Estimated by a model fitted to DFT

Calculations on hexagonal TiSe(101̄0) grown on tetragonal Ca₄Sb₂O(001) with surrogate r²SCAN+rVV10 (remark: this method failed a lab check: work of separation) yield a work of interfacial separation of 0.45 J/m².

Calculations on tetragonal OsAl₂(001) grown on rhombohedral CaCN₂(112̄0) with surrogate r²SCAN+rVV10 yield a work of interfacial separation of 1.2 J/m².

Calculations on rhombohedral Sb₂Te₂Se(0001) grown on tetragonal AgAlTe₂(110) with surrogate r²SCAN+rVV10 yield a work of interfacial separation of 0.2 J/m².

With surrogate r²SCAN+rVV10, we obtain for orthorhombic Sr₂Sn(001) grown on tetragonal AgAlSe₂(110) a work of interfacial separation of 1.02 J/m².

With surrogate r²SCAN+rVV10, we obtain for I4/mmm ZrAl3(001) on P63/mmc MoSe2(0001) (remark: this method failed a lab check: work of separation) a work of interfacial separation of 0.55 J/m².

With surrogate r²SCAN+rVV10, we obtain for Fm-3m Ag(110) on Fm-3m DyH2(111) a work of interfacial separation of 1.65 J/m².

Calculations on cubic ZrC(100) grown on hexagonal Ca₅P₃O₁₂F(112̄0) with surrogate r²SCAN+rVV10 (remark: this method failed a lab check: work of separation) yield a work of interfacial separation of 1.02 J/m².

With surrogate r²SCAN+rVV10, we obtain for Cmcm Pd3S(111) on Im-3m V(110) a work of interfacial separation of 4.24 J/m².

With surrogate r²SCAN+rVV10, we obtain for Pm-3m ScF3(100) on I4/mmm Ba2ZrO4(001) a work of interfacial separation of 1.46 J/m².

With surrogate r²SCAN+rVV10, we obtain for cubic Ti₂C(110) grown on tetragonal Hf₃Si₂(110) a work of interfacial separation of 4.4 J/m².

Calculations on Zn(0001) on CoSi(110) (FeSi structure) with surrogate r²SCAN+rVV10 (remark: this method has passed no lab check, and failed one on pairs that react) yield a work of separation (WoS) of 1.8 J/m².

With surrogate r²SCAN+rVV10, we obtain for trigonal Ag₂F(011̄1) grown on orthorhombic OsSb₂(010) (remark: this method failed a lab check: work of separation) a work of interfacial separation of 1.11 J/m².

With surrogate r²SCAN+rVV10, we obtain for cubic BaNbO₃(100) grown on cubic PrCd(100) a work of interfacial separation of 2.04 J/m².

Calculations on hexagonal MnSb(101̄0) grown on orthorhombic Ca₂Al₂O₅(010) with surrogate r²SCAN+rVV10 (remark: this method failed a lab check: work of separation) yield a work of interfacial separation of 0.8 J/m².

Calculations on tetragonal TiH₂(101) grown on orthorhombic LaRh(111) with surrogate r²SCAN+rVV10 yield a work of interfacial separation of 1.78 J/m².

Calculations on cubic Ta(110) grown on orthorhombic YScO₃(100) with surrogate r²SCAN+rVV10 (remark: this method failed a lab check: work of separation) yield a work of interfacial separation of 2.19 J/m².